Estimates for ideal, clean interfaces

formula & method & remark & result \\
\hline
Pm-3m VTc(111) on Fm-3m CoSi2(110) & ML-r2SCAN+rVV10 & - & work of separation per unit area 4.5 J m⁻² \\
Nb5Se4 (100) on a Li2S (111) substrate & ML-r2SCAN+rVV10 & this method failed a lab check: work of separation & work of separation per unit area 0.2 J m⁻² \\
R32 Ni3S2(10-11) on P63/mmc Zn(0001) & ML-r2SCAN+rVV10 & - & work of separation per unit area 1.06 J m⁻² \\
Fe3Al2Si4 (001) on a Ti2AlC (0001) substrate & ML-r2SCAN+rVV10 & - & work of separation per unit area 4.34 J m⁻² \\
Pm-3n Mo3Ga(110) on P4/mbm Mo3B2(201) & ML-r2SCAN+rVV10 & - & work of separation per unit area 4.81 J m⁻² \\
R-3m KErS2(0001) on I-42d CuInSe2(101) & ML-r2SCAN+rVV10 & - & work of separation per unit area 0.33 J m⁻² \\
Sn-terminated SrSnO3 (010)/Cu (001) interface & ML-r2SCAN+rVV10 & this method failed a lab check: a work of adhesion's change between two substrates & interface separation energy 1.7 J m⁻² \\
V3S (101) on a Mo2B (211) substrate & ML-r2SCAN+rVV10 & - & work of separation per unit area 4.51 J m⁻² \\
GeSe (100) on a MgF2 (101) substrate & ML-r2SCAN+rVV10 & - & work of separation per unit area 0.3 J m⁻² \\
TiSe (10-10) on a CaAg (001) substrate & ML-r2SCAN+rVV10 & - & work of separation per unit area 1.15 J m⁻² \\
Pm-3m Ti3InN(111) on Pm-3n V3Ge(111) & ML-r2SCAN+rVV10 & - & work of separation per unit area 3.84 J m⁻² \\
Si-terminated V3Si (111)/Al (111) interface & ML-r2SCAN+rVV10 & this method has passed no lab check, and failed one on pairs that react & interface separation energy 2.83 J m⁻² \\
TiSi2 (021) (Cmcm) on a BaMoO3 (110) substrate & ML-r2SCAN+rVV10 & - & work of separation per unit area 1.39 J m⁻² \\
TaTe2 (20-1) on a monoclinic MoO2 (10-1) substrate & ML-r2SCAN+rVV10 & - & work of separation per unit area 0.37 J m⁻² \\
Fm-3m TaC(100) on Pm-3m LaPd3(100) & ML-r2SCAN+rVV10 & - & work of separation per unit area 2.63 J m⁻² \\
Pd3Sn (100) on a CuScO2 (11-22) substrate & ML-r2SCAN+rVV10 & this method failed a lab check: work of separation & work of separation per unit area 1.84 J m⁻² \\